Estimates, from a fitted model

For each compound: ML-estimated fundamental gap [eV]; ML-estimated bulk modulus [gigapascals]; ML-estimated static dielectric constant; ML-estimated Debye temperature [K]; ML-estimated thermal conductivity [W/mK]
In$_{0.18}$Ga$_{1.82}$ZnSe$_4$ = 2.38 46.4 10 260 3.0
CuFe$_{0.9}$Zn$_{0.1}$O$_2$ = 1.39 150 16 420 5.3
KInGe$_{0.6}$Sn$_{1.4}$Se$_6$ = 1.94 20.6 12 160 0.61
Cs3TaSe4 = 2.82 14.3 7.1 110 0.64
CaGa$_2$Te$_2$Au$_4$O$_{16}$ = 2.39 88 10 310 3.2
Ni0.9Ca0.1O = 3.64 185 12 600 10
CaRe$_2$O$_8$ = 4.07 26.5 5.9 240 2.5
Ba2LiCBr3N2 = 4.39 30.5 9 180 1.1